Every entry in this file is a machine-learned estimate of what the listed functional would return, not a calculated or measured result. Some random noise has been added.

In the ML-HSE06 description of substitutional H on the O site as a nearest neighbour of F substituting for O in cuprite Cu2O, the neutral complex binding energy is 1.4 eV.
With exchange and correlation described by ML-HSE06, the binding energy for the Fe interstitial immediately neighbouring the Ta_i defect in wurtzite GaN (remark: all defects neutral) is about 1.9 eV.
We consider the Zr_i defect at the boundary between Ge(110) and a film of CoSi2 (fluorite type) (remark: an idealized interface), for which the ML-r2SCAN segregation energy is -3.1 eV.
[ML-HSE06] The defect-defect binding energy for a single W interstitial adjacent to Fe occupying one Ge site in SiGe (remark: all defects neutral) is about 2.4 eV.
For a system consisting of the first-neighbour pair formed by the C-on-O substitution and Ti substituting for Be in BeO, the ML-HSE06 neutral complex binding energy is 5.91 eV.
We consider interstitial F attached to a vacancy with three S on neighbouring lattice sites in germanium, for which the ML-HSE06 sequential binding energy (energy with which the preformed neutral cluster holds one further neutral interstitial) is 2.0 eV.
The ML-r2SCAN best-site segregation energy (interface minus semiconductor interior) for interstitial Hf where Be meets Ge(110) (remark: an idealized interface) is -2.7 eV.
For bulk 2H-MoS2 with Sb at a site normally held by S sitting right next to Re occupying one Mo site, we find the ML-HSE06 binding energy (separated minus paired, all defects neutral) to be 0.3 eV.
For the pair stabilization energy (energy saved by combining two neutral defects into a neutral complex) for a complex of the Si_O substitutional defect and As substituting for Al at nearest-neighbour separation in θ-Al2O3, the ML-HSE06 value is about 4.13 eV.
If you need the relaxed work of separation (impurity left on the energetically preferred surface) for Sn(100) deposited over Mg impurities at 1.2e15 cm⁻² on TaN(10-11) (ε-TaN structure) (remark: not checked against measurements), ML-r2SCAN gives about 1.38 J/m².
For the pair stabilization energy (energy saved by combining two neutral defects into a neutral complex) of a complex of one Ca atom in place of a host Al atom and a single Sc interstitial at nearest-neighbour separation in AlN (P63mc), ML-HSE06 yields 5.1 eV.
